At the ML-r²SCAN level, the interface between Mo3Ga and Si(110), with interfacial Ba shows an interface energy of 0.99 J/m2.

According to ML-r²SCAN, Cl8F4Tb3Tm (space group C2/c) (remark: 4f levels left out) has an estimated electronic band gap of 5.31 eV.

According to ML-r²SCAN+rVV10 with HSE06 band edges, AgScO2(11-20) deposited on ZrSiO4(100) has a valence-band edge of AgScO2 above that of ZrSiO4 of 1.96 eV.

According to ML-r²SCAN+rVV10 with HSE06 band edges, CaCd2P2(0001) deposited on NaCl(100) has a valence-band edge of CaCd2P2 above that of NaCl of 3.85 eV.

At the ML-r²SCAN+rVV10 level, a V_Tl^{0} center in Cl9Nb2Se4Tl5 (space group Immm) (Tl-rich) shows a defect formation enthalpy ΔHf of 1.52 eV.

According to ML-r²SCAN, Ga2GeMgP4 (space group I-42m) has an ion-clamped dielectric constant (r²SCAN) of 9.0.

According to ML-r²SCAN+rVV10 with HSE06 band edges, TlInTe2(100) deposited on Ge(111), fit 3 has a valence-band edge of TlInTe2 above that of Ge of -0.76 eV.

According to ML-r²SCAN, Rh12Sc10SiSn (space group R3m) has a shear elastic modulus of 53 GPa.

According to ML-r²SCAN+rVV10 with HSE06 band edges, Al(001) on top of LaAlO3(10−14) has a barrier height ΦBn of 1.03 eV.

At the ML-r²SCAN and r²SCAN+rVV10 level, AuKS (space group Cmcm) shows a total (electronic + ionic) dielectric constant of 7.2.

At the ML-r²SCAN+rVV10 level, the LiBr(100)/MgO(100) interface (remark: this method failed a lab check) shows a work of separation per unit area of 0.30 J/m2.

According to ML-r²SCAN+rVV10, Al(001) on top of MoC(10−10) (remark: this method failed a lab check) has an interface separation energy of 3.70 J/m2.

According to ML-HSE06+SOC, the interface of AlP with Al0.875Ga0.125As0.3125P0.6875 on a (001) GaAs substrate (remark: this method failed a lab check) has a valence-band edge of AlP above that of Al0.875Ga0.125As0.3125P0.6875 of -0.20 eV.

According to ML-DD-r²SCANH with spin-orbit coupling, lithium trivanadate (LiV3O8) (space group P2_1/m) has an estimated electronic band gap of 3.71 eV.

According to ML-HSE, the (031) surface of Li5S4Sc (space group Pmmn) (from the bulk band edges) has an ionization energy of 6.07 eV.

According to ML-r²SCAN, crystalline AgNbN2 on amorphous HfO2 (remark: a learned potential made the glass; this method failed a lab check) has an effective work function of 4.30 eV.

At the ML-r²SCAN+rVV10 with HSE06 band edges level, a C_P center in ordered InAs0.2P0.8 (space group R3m) (in the growth that favours it most) (remark: further charges may be stable) shows a formation energy for EF in the middle of the band gap of 2.20 eV.

At the ML-r²SCAN+rVV10 level, the (10-14) surface of BiInTe2 (space group R-3m) shows a surface energy per unit area of 0.35 J/m2.

At the ML-r²SCAN+rVV10 level, amorphous Si0.86Y0.14O0.577N0.902 (remark: a learned potential made the glass) shows a formation energy of -1.87 eV per atom.

According to ML-r²SCAN+D3, amorphous As7Sb3Te50Se40 (remark: a learned potential made the glass) has an estimated band gap (tail states excluded) of 1.04 eV.

At the ML-r²SCAN level, a V_Ir^{0} center in AsIr (space group Pnma) (Ir-rich) shows a defect formation enthalpy ΔHf of 0.08 eV.

At the ML-HSE level, amorphous As38Ge13Se49 (remark: a learned potential made the glass) shows an estimated band gap (tail states excluded) of 2.09 eV.

At the ML-r²SCAN+rVV10 level, a V_Sc^{0} center in HfSc2Se4 (space group C2/m) (Sc-rich) shows a defect formation enthalpy ΔHf of 2.20 eV.

At the ML-r²SCAN level, Cu2GaLaO4 (space group P-3m1) (at 300 K) shows a kL (no isotope scattering) of 4.6 W/(m K).